# Predictions of a model fitted to DFT for real and hypothetical materials (not calculations)

With ML-r2SCAN+rVV10, we obtain for GaGeSi4 in P3 a predicted band gap of 0.29 eV.
Calculations on La6NiAs2 in P-62m with ML-r2SCAN+rVV10 yield a bulk modulus of 51.8 GPa.
Calculations on an In0.5Ga0.5As0.5P0.5/In0.3125Ga0.6875As0.1875P0.8125 heterostructure on a (001) GaAs substrate with ML-HSE06 + spin-orbit coupling (remark: this method failed a lab check) yield a hole barrier from the first layer into the second of 0.22 eV.
With an ML model of a dielectric-dependent hybrid + spin-orbit coupling, we obtain for an YSc0.25In0.75O3/PbTiO3 heterostructure on a (001) K0.5Na0.5NbO3 substrate (remark: this method failed a lab check) a hole barrier from the first layer into the second of -1.09 eV.
Calculations on In14H4O12 in P-1 with ML-r2SCAN+rVV10 yield a hole mass of 1.54 m_e.
Calculations on the In2V3NbTi8Mg6 (10-11) surface in P6/mmm with ML-r²SCAN yield a work function of 3.75 eV.
With ML-r²SCAN, we obtain for Mo2ZnTa in R3 (remark: without LO-TO splitting) a highest zone-center phonon frequency of 272 cm⁻¹.
Calculations on a-Zr-B-La (23 at.% B and 20 at.% La, balance Zr) with ML-r²SCAN (remark: a learned potential made the glass) yield a density of 6.18 g/cm³.